ML-HSE06 gives a (3 3 1)-oriented cubic Cs₂SnCl₆ surface [No. 225] (from the bulk band edges) an IP of 8.14 eV.

ML-HSE06 gives a (1 1̄ 2)-oriented triclinic C₈H₁₉NO₈ surface [No. 2] (from the bulk band edges) an IP of 6.95 eV.

ML-HSE06 predicts that a (2 1 0)-oriented orthorhombic AlBF₄ surface [No. 62] (from the bulk band edges) has an IP of 7.72 eV.

ML-r2SCAN predicts that the (001) surface of SrPtO3 [P21/m] (from the bulk band edges) has an IP of 4.99 eV.

ML-HSE06 predicts that the (110) surface of BeS [Pm-3m] (from the bulk band edges) has an IP of 6.54 eV.

ML-r2SCAN gives a (0 0 1)-oriented monoclinic Nb₂Mo₃O₁₄ surface [No. 6] (from the bulk band edges) an IP of 8.58 eV.

ML-r2SCAN gives a (0 1 1)-oriented triclinic CaCO₃ surface [No. 2] (from the bulk band edges) an IP of 6.52 eV.

ML-HSE06 gives a (0 1 0)-oriented orthorhombic Ni₂AlZr₂N₅ surface [No. 55] (from the bulk band edges) an IP of 5.01 eV.